# Properties predicted by machine learning for materials that may not exist

formula; space group; system; theory; remark; result
Bi₂O₃-doped SiO₂ glass (2.6 mol% Bi₂O₃); -; -; ML-r2SCAN+rVV10; a learned potential made the glass; tensile modulus 64 GPa
Ca4Nb2O9; P63; -; ML-DFT (r2SCAN); -; clamped-ion permittivity ε_∞ computed with the r2SCAN functional 3.83
Ca₂Si; Pnma; interstitial lithium atom; ML-r2SCAN with HSE06 band edges; further charges may be stable; (+/0) thermodynamic transition level above the valence band edge 0.69 eV
Na₂SiHg₂Te₅; P6₄22; tellurium self-interstitial, in the growth that favours it most; ML-r2SCAN+rVV10 with HSE06 band edges; further charges may be stable; E_form (E_F at midgap) 0.98 eV
La2MoO6; Pmn21; interstitial O; ML-r2SCAN with HSE06 band edges; further charges may be stable; (0/-) thermodynamic transition level above the valence band edge 1.97 eV
2H ε-GaSe; -; substitutional sulfur on the selenium site; ML-hybrid DFT (HSE06); further charges may be stable; (0/-) thermodynamic transition level above the valence band edge 1.93 eV
V₃CuAgO₃F₁₅; P3̄; -; ML-r2SCAN+U; -; incompressibility 18.7 GPa
amorphous Hf66La25Sr9 oxide; -; -; ML-r2SCAN+rVV10; a learned potential made the glass; tensile modulus 113 GPa
TiAl(101) on Ti-ended Ti2AlC(0001) (211 MAX structure); -; -; ML-r2SCAN+rVV10; this method failed a lab check; ideal work of separation (W_sep) 4.19 J/m²
amorphous Si92P8 oxynitride with 31% N; -; -; ML-r2SCAN+rVV10; a learned potential made the glass; formation energy E_f -2.23 eV atom⁻¹
amorphous Si51Co41Zn8 oxide; -; -; ML-r2SCAN with HSE06's shift; "a learned potential made the glass; this method failed a lab check"; estimated Tauc optical gap 4.28 eV
Te₇₈As₁₄Si₈ glass; -; -; ML-hybrid DFT (HSE06); a learned potential made the glass; estimated band gap excluding tail states 1.30 eV
Cu₅Ag₅Ir₆; Cmmm; -; ML-DFT (r2SCAN); -; ω_p 4.42 eV
ZnGeN₂(100) grown on SrIn₂O₄(101), coincidence cell 2; -; -; ML-r2SCAN+rVV10; this method failed a lab check; separation work 1.88 J/m²
a-Si₀.₈Zr₀.₂O₂ on Si; -; -; ML-r2SCAN with hybrid band edges; "a learned potential made the glass; this method failed a lab check"; conduction band offset (Si₀.₈Zr₀.₂O₂ relative to Si) 2.59 eV
BaSe(100)/YPO₄(110) heterointerface, coincidence cell 2; -; -; ML-r2SCAN+rVV10 with HSE06 band edges; -; valence band offset (BaSe relative to YPO₄) 3.62 eV